formula, space group, theory, result
LiNbO3 (lithium niobate), "R-3c, rhombohedral", ML-DFT-r2SCAN, basal-plane hole effective mass 2.4 m0
Ta2Mn18Nb3Ge30Pd12, "P6/mmm, hexagonal", ML-DFT-r2SCAN, R at λ = 633 nm 57 %
EuB2S4, "Cccm, orthorhombic", ML-DFT-r2SCAN, F_vib including zero-point energy at 1000 K -250 meV atom⁻¹
Y2Ni7, "P6_3/mmc, hexagonal", ML-DFT-r2SCAN, spin polarization P of the electric current 13 %